Output of a DFT surrogate for materials that may not exist

Task: estimate the ML-HSE06 + spin-orbit coupling result for Ge0.9375Sn0.0625/Si0.125Ge0.84375Sn0.03125 on Si0.5Ge0.5(001) (remark: this method failed a lab check).
Answer: conduction band offset of Si0.125Ge0.84375Sn0.03125 with respect to Ge0.9375Sn0.0625 0.0 eV

Task: estimate the ML-HSE06 + spin-orbit coupling result for In0.0625Ga0.9375As/AlAs0.3125P0.6875 on GaAs(110) (remark: this method failed a lab check).
Answer: conduction band offset of AlAs0.3125P0.6875 with respect to In0.0625Ga0.9375As 0.0 eV

Q: What does ML-HSE06 + spin-orbit coupling give for the junction between InP and GaAsSb (Sb content 81.25%) on a (001) In0.1875Ga0.8125As substrate (remark: this method failed a lab check)?
A: The conduction band offset of GaAs0.1875Sb0.8125 with respect to InP is 0.4 eV.

Q: What does ML-HSE06 + spin-orbit coupling give for the junction between InAlN (In content 12.5%) and InAlN (In content 6.25%) on a (0001) Al0.0625Ga0.9375N substrate (remark: this method failed a lab check)?
A: The conduction band offset of In0.0625Al0.9375N with respect to In0.125Al0.875N is 0.4 eV.

Task: estimate the ML-HSE06 + spin-orbit coupling result for the junction between InAlAs (In content 6.25%) and InGaP (In content 75%) on a (110) Hg0.3125Mg0.6875S substrate (remark: this method failed a lab check).
Answer: conduction band offset of In0.75Ga0.25P with respect to In0.0625Al0.9375As -0.3 eV

Q: What does ML-HSE06 + spin-orbit coupling give for In0.375Al0.625Sb/InAs0.9375Sb0.0625 on GaSb(001) (remark: this method failed a lab check)?
A: The conduction band offset of InAs0.9375Sb0.0625 with respect to In0.375Al0.625Sb is -1.4 eV.

Q: What does ML-HSE06 + spin-orbit coupling give for the junction between AlAs and InGaAs (In content 50%) on a (001) GaAs substrate (remark: this method failed a lab check)?
A: The conduction band offset of In0.5Ga0.5As with respect to AlAs is -0.5 eV.

Task: estimate the ML-HSE06 + spin-orbit coupling result for the junction between GeSn (Sn content 9.375%) and ZnS on a (001) Zn0.5625Mg0.4375S0.625Se0.375 substrate (remark: this method failed a lab check).
Answer: conduction band offset of ZnS with respect to Ge0.90625Sn0.09375 0.3 eV

Task: estimate the ML-HSE06 + spin-orbit coupling result for the junction between AlGaSb (Al content 12.5%) and InSb on a (001) GaSb substrate (remark: this method failed a lab check).
Answer: conduction band offset of InSb with respect to Al0.125Ga0.875Sb -0.2 eV

Q: What does ML-HSE06 + spin-orbit coupling give for the junction between GaAsP (P content 6.25%) and InAlP (In content 12.5%) on a (001) GaAs0.125P0.875 substrate (remark: this method failed a lab check)?
A: The conduction band offset of In0.125Al0.875P with respect to GaAs0.9375P0.0625 is -0.5 eV.

Q: What does ML-HSE06 + spin-orbit coupling give for the junction between In0.375Al0.375Ga0.25As0.8125P0.1875 and HgMgSe (Hg content 25%) on a (001) ZnTe substrate (remark: this method failed a lab check)?
A: The conduction band offset of Hg0.25Mg0.75Se with respect to In0.375Al0.375Ga0.25As0.8125P0.1875 is 0.0 eV.

Q: What does ML-HSE06 + spin-orbit coupling give for the junction between GaSb and GaAsSb (Sb content 50%) on a (001) InP substrate (remark: this method failed a lab check)?
A: The conduction band offset of GaAs0.5Sb0.5 with respect to GaSb is -0.4 eV.

Q: What does ML-HSE06 + spin-orbit coupling give for the junction between InAs and ZnMgSe (Zn content 43.75%) on a (001) InP substrate (remark: this method failed a lab check)?
A: The conduction band offset of Zn0.4375Mg0.5625Se with respect to InAs is 1.0 eV.

Task: estimate the ML-HSE06 + spin-orbit coupling result for the junction between InGaP (In content 18.75%) and GaAsSb (Sb content 37.5%) on a (001) GaAs substrate (remark: this method failed a lab check).
Answer: conduction band offset of GaAs0.625Sb0.375 with respect to In0.1875Ga0.8125P -0.1 eV

Q: What does ML-HSE06 + spin-orbit coupling give for the junction between AlAsP (P content 56.25%) and Si on a (110) GaAs substrate (remark: this method failed a lab check)?
A: The conduction band offset of Si with respect to AlAs0.4375P0.5625 is -0.3 eV.

Q: What does ML-HSE06 + spin-orbit coupling give for the junction between CdMgS (Cd content 31.25%) and Ge on a (001) Si0.6875Ge0.3125 substrate (remark: this method failed a lab check)?
A: The conduction band offset of Ge with respect to Cd0.3125Mg0.6875S is 0.0 eV.

Q: What does ML-HSE06 + spin-orbit coupling give for the junction between In0.1875Al0.0625Ga0.75As and In0.5Al0.125Ga0.375P on a (110) Ge substrate (remark: this method failed a lab check)?
A: The conduction band offset of In0.5Al0.125Ga0.375P with respect to In0.1875Al0.0625Ga0.75As is 0.3 eV.

Q: What does ML-HSE06 + spin-orbit coupling give for the junction between ZnCdSe (Zn content 68.75%) and SiSn (Sn content 9.375%) on a (001) Si0.75Ge0.25 substrate (remark: this method failed a lab check)?
A: The conduction band offset of Si0.90625Sn0.09375 with respect to Zn0.6875Cd0.3125Se is -0.1 eV.

Q: What does ML-HSE06 + spin-orbit coupling give for the junction between InGaP (In content 75%) and Ge on a (001) Si0.75Ge0.25 substrate (remark: this method failed a lab check)?
A: The conduction band offset of Ge with respect to In0.75Ga0.25P is 0.1 eV.

Task: estimate the ML-HSE06 + spin-orbit coupling result for AlAs0.875Sb0.125/AlAs0.75P0.25 on Ge(001) (remark: this method failed a lab check).
Answer: conduction band offset of AlAs0.75P0.25 with respect to AlAs0.875Sb0.125 -0.1 eV

Task: estimate the ML-HSE06 + spin-orbit coupling result for Hg0.375Cd0.625S/In0.5625Ga0.4375As on InP(110) (remark: this method failed a lab check).
Answer: conduction band offset of In0.5625Ga0.4375As with respect to Hg0.375Cd0.625S 0.2 eV

Task: estimate the ML-HSE06 + spin-orbit coupling result for the junction between HgCdS (Hg content 50%) and ZnSeTe (Te content 25%) on a (110) AlAs0.375Sb0.625 substrate (remark: this method failed a lab check).
Answer: conduction band offset of ZnSe0.75Te0.25 with respect to Hg0.5Cd0.5S 1.0 eV

Task: estimate the ML-HSE06 + spin-orbit coupling result for the junction between ZnSTe (Te content 56.25%) and Ge on a (001) Si0.5Ge0.5 substrate (remark: this method failed a lab check).
Answer: conduction band offset of Ge with respect to ZnS0.4375Te0.5625 -0.3 eV

Task: estimate the ML-HSE06 + spin-orbit coupling result for the junction between In0.5625Al0.1875Ga0.25As and In0.125Al0.5625Ga0.3125As0.4375Sb0.5625 on a (001) InP substrate (remark: this method failed a lab check).
Answer: conduction band offset of In0.125Al0.5625Ga0.3125As0.4375Sb0.5625 with respect to In0.5625Al0.1875Ga0.25As 0.9 eV